ML-DFT (r2SCAN) gives Mg4TeS3 in P2 a bulk modulus K of 52 GPa.

ML-DFT (r2SCAN) predicts that Co3Al2Sn2 in Immm has a bulk modulus K of 131 GPa.